Estimated by a model fitted to DFT

Compound & Theory & Remark & Work of separation W$_{sep}$ [J/m^2] \\
\hline
K(110) deposited on ZrN(110) & ML-r2SCAN+rVV10 & this method has passed no lab check, and failed one on pairs that react & 0.96 \\